Estimated by a model fitted to DFT

According to ML-predicted HSE, the F<sub>i</sub>-Br<sub>O</sub> associate in periclase (MgO) (remark: shallow levels aren't counted) has a trap level E<sub>t</sub> − E<sub>v</sub> (+/0) of 1.1 eV. At the estimated HSE level, the N<sub>i</sub>-Hf<sub>Y</sub> associate in C-type Y<sub>2</sub>O<sub>3</sub> (remark: shallow levels aren't counted) shows a trap level E<sub>t</sub> − E<sub>v</sub> (4+/3+) of 0.5 eV. At the ML-HSE level, Y on Hf's site next to interstitial N in monoclinic HfO2 in P21/c shows a binding energy for Y<sub>Hf</sub><sup>-</sup> + N<sub>i</sub><sup>2+</sup> → (Y<sub>Hf</sub>–N<sub>i</sub>)<sup>+</sup> (positive means attraction) of 0.77 eV. At the estimated r²SCAN level, vacancy-mediated Ta diffusion on the B sublattice in BAs in F-43m (zinc-blende, +2 charge state) shows a migration barrier of 3.9 eV. At the estimated HSE level, the Cl<sub>i</sub>-Ga<sub>O</sub> associate in bixbyite Sc<sub>2</sub>O<sub>3</sub> (remark: shallow levels aren't counted) shows a trap level E<sub>t</sub> − E<sub>v</sub> (4+/3+) of 2.34 eV. According to ML-HSE, diffusion of interstitial Ta in MoS<sub>2</sub> in P6<sub>3</sub>/mmc (bulk 2H, +5 charge state) has a migration barrier of 1.49 eV. According to surrogate HSE, the Ti<sub>B</sub>-B<sub>N</sub> associate in h-BN (remark: shallow levels aren't counted) has a trap level E<sub>t</sub> − E<sub>v</sub> (0/-) of 3.04 eV. At the ML-predicted r²SCAN level, diffusion of interstitial Mo in TiO<sub>2</sub> in I4<sub>1</sub>/amd (anatase, +6 charge state) shows a migration barrier of 2.03 eV. At the estimated HSE level, the Zn<sub>Si</sub>-As<sub>Si</sub> associate in 4H-SiC shows a binding energy for As<sub>Si</sub><sup>+</sup> + Zn<sub>Si</sub><sup>0</sup> → (As<sub>Si</sub>–Zn<sub>Si</sub>)<sup>+</sup> (positive means attraction) of 0.14 eV. According to ML-estimated HSE, the Na<sub>i</sub>-Ni<sub>Ge</sub> associate in rutile GeO<sub>2</sub> in P4<sub>2</sub>/mnm has a binding energy for Ni<sub>Ge</sub><sup>-</sup> + Na<sub>i</sub><sup>+</sup> → (Ni<sub>Ge</sub>–Na<sub>i</sub>)<sup>0</sup> (positive means attraction) of 0.72 eV. According to ML-estimated HSE, the Ti<sub>Ga</sub>-C<sub>N</sub> associate in wurtzite GaN (remark: shallow levels aren't counted) has a trap level E<sub>t</sub> − E<sub>v</sub> (+/0) of 0.11 eV. At the estimated r²SCAN level, Ti migration by the interstitial mechanism in AlN in P63mc (wurtzite, charge +3) shows a migration barrier of 2.03 eV.